Surrogate-model predictions

monoclinic HfO2, indium-tellurium pair (InHf–TeO) by ML-estimated HSE06 hybrid DFT => binding energy (positive if they attract) (In_Hf(-1) + Te_O(0) → In_Hf–Te_O(-1)) 0.69 eV